Surrogate-model predictions

formula; space group; case; method; result
AlN; -; pair made of an I atom occupying a N lattice site and a B atom occupying an Al lattice site; ML-predicted hybrid DFT (HSE06); binding energy (positive if they attract) (between neutral defects) 1.67 eV
4H-SiC; P63mc; P on C's site next to a vacancy of Si; ML-estimated hybrid DFT (HSE06); binding energy (positive if they attract) (P_C(+1) + v_Si(-2) → P_C–v_Si(-1)) 3.13 eV
C; Fd3̄m; pair made of Li in an interstitial position and Li in an interstitial position; surrogate hybrid DFT (HSE06); binding energy (positive if they attract) (Li_i(+1) + Li_i(+1) → Li_i–Li_i(+2)) -0.52 eV
sapphire (Al₂O₃); -; pair made of a Mn atom occupying an Al lattice site and a Ga atom occupying an Al lattice site; surrogate hybrid DFT (HSE06); binding energy (positive if they attract) (between neutral defects) 0.04 eV
Si; -; pair made of C in an interstitial position and a substitutional P atom; ML-estimated hybrid DFT (HSE06); binding energy (positive if they attract) (P_Si(+1) + C_i(-1) + e⁻ → P_Si–C_i(-1)) 1.11 eV
o-HfO₂; Pca2₁; pair made of Fe in an interstitial position and a N atom occupying an O lattice site; ML-hybrid DFT (HSE06); binding energy (positive if they attract) (N_O(+3) + Fe_i(+3) → N_O–Fe_i(+6)) -0.94 eV
zinc blende Si₀.₅Ge₀.₅; F4̄3m; pair made of a Pt atom occupying a Si lattice site and a B atom occupying a Ge lattice site, an ordered alloy; estimated hybrid DFT (HSE06); binding energy (positive if they attract) (B_Ge(-1) + Pt_Si(0) → B_Ge–Pt_Si(-1)) 0.13 eV
monoclinic ZrO₂; P2₁/c; pair made of Li in an interstitial position and a Ba atom occupying a Zr lattice site; ML-estimated hybrid DFT (HSE06); binding energy (positive if they attract) (between neutral defects) 3.83 eV
α-quartz SiO₂; P3₂21; pair made of interstitial O and a Mg atom occupying a Si lattice site; ML-hybrid DFT (HSE06); binding energy (positive if they attract) (between neutral defects) 2.5 eV
Ge; -; pair made of a substitutional Sn atom and a substitutional O atom; ML-estimated hybrid DFT (HSE06); binding energy (positive if they attract) (O_Ge(0) + Sn_Ge(0) → O_Ge–Sn_Ge(0)) 0.65 eV
GaN; -; pair made of a Zr atom occupying a Ga lattice site and a P atom occupying a N lattice site; ML-estimated hybrid DFT (HSE06); binding energy (positive if they attract) (Fermi level at mid-gap) -0.21 eV
bixbyite In₂O₃; Ia3̄; pair made of F in an interstitial position and a Be atom occupying an In lattice site; ML-predicted hybrid DFT (HSE06); binding energy (positive if they attract) (Be_In(-1) + F_i(-1) → Be_In–F_i(-2)) -0.22 eV
cubic BAs; F4̄3m; pair made of a W atom occupying a B lattice site and a Ti atom occupying a B lattice site; ML-hybrid DFT (HSE06); binding energy (positive if they attract) (Ti_B(0) + W_B(+1) → Ti_B–W_B(+1)) 0.36 eV
InGaZnO₄; P2/m; pair made of F in an interstitial position and an Y atom occupying a Zn lattice site, an ordered alloy; ML-hybrid DFT (HSE06); binding energy (positive if they attract) (Y_Zn(+1) + F_i(-1) → Y_Zn–F_i(0)) 0.93 eV
h-BN; P6₃/mmc; pair made of a Ti atom occupying a B lattice site and an As atom occupying a N lattice site; ML-hybrid DFT (HSE06); binding energy (positive if they attract) (Fermi level at mid-gap) 0.69 eV
ordered Hf₀.₅Zr₀.₅O₂; Pc; pair made of a Sc atom occupying a Zr lattice site and a P atom occupying a Hf lattice site, an ordered alloy; surrogate hybrid DFT (HSE06); binding energy (positive if they attract) (between neutral defects) 4.11 eV